Crystal  Space group  Theory  Result
Cs2PaF7  C2/c  ML-r2SCAN meta-GGA  mean vibrational frequency 207 cm⁻¹
SrAlSi₅O₂N₇  No. 1  ML-r2SCAN meta-GGA  polaronic binding energy of a hole 279 meV
Sc₄AlGaN  No. 132  ML-r2SCAN meta-GGA  volume-normalized absorption cross section of a small nanosphere in water (700–1350 nm) 4.10 μm²/μm³
Mo₂SbS₂  No. 11  ML-r2SCAN meta-GGA  speed of sound (transverse waves) 2.87 km/s
Ba₂AuAl₂  No. 15  ML-r2SCAN meta-GGA  electronic density of states at the Fermi level N(EF) 0.541 per eV per atom
CuZnCr₄Se₈  No. 216  ML-r2SCAN+rVV10  interconnect figure of merit ρλ 43.4 ×10⁻¹⁶ Ω m²
VAl  No. 129  ML-r2SCAN meta-GGA  total magnetic moment per atom 0.000 μ_B/atom
CaNi₂Sc  No. 51  ML-r2SCAN meta-GGA  lateral contraction ratio ν 0.294
KMnMoO4C  P21  ML-r2SCAN meta-GGA  magnetisation μ0M 0.000 T
LuNb₁₈Fe₃CoSn₄  No. 59  ML-r2SCAN meta-GGA  root-mean-square Fermi velocity 1.84 ×10⁵ m/s
Y₄Ge₂C  No. 139  ML-r2SCAN meta-GGA  ΘD 374 K
Tl₂BaTa₂O₇  No. 12  ML-r2SCAN+SOC  conduction-band spin splitting 0.0 meV
SrPtBiO₆  No. 149  ML-r2SCAN meta-GGA  volume-normalized absorption cross section of a small nanosphere in water (400–700 nm) 5.87 μm²/μm³
ZrTi₂S  No. 62  ML-r2SCAN meta-GGA  ε2 at 3 eV excluding the intraband (Drude) term 16.2
Co₃Pt₄Sn  No. 139  ML-r2SCAN meta-GGA  maximum local magnetic moment 2.15 Bohr magnetons
I-42d AgGaTe2(110) on Fm-3m SrF2(111)  -  ML-r2SCAN+rVV10  interfacial dipole energy 0.89 eV
ZrCoGa  No. 189  ML-r2SCAN meta-GGA  abs((N_↑ − N_↓)/(N_↑ + N_↓)) at EF 0.5 %
Hf₅Mn₄Fe  No. 123  ML-r2SCAN meta-GGA  resistivity–mean free path product along the best axis 9.4 ×10⁻¹⁶ Ω m²
Cs₂BaPuSe₄  No. 10  ML-r2SCAN+rVV10 shifted to the HSE06 gap  589 nm birefringence 0.42
Cu₆Pd₄AuS  No. 65  ML-r2SCAN meta-GGA  lowest plasmon energy 14.4 eV
Ca2RhPt  R-3c  ML-r2SCAN meta-GGA  hyperbolic window width 0.000 eV
aluminum monosulfide  No. 166  ML-r2SCAN+rVV10 and r2SCAN  total IR intensity 703 km/mol
RbSbLa₂O₆  No. 9  ML-r2SCAN meta-GGA  highest polar LO phonon frequency 680 cm⁻¹
SrVNbO₆  No. 163  ML-r2SCAN shifted to the HSE06 gap  ordinary refractive index at 589 nm 2.40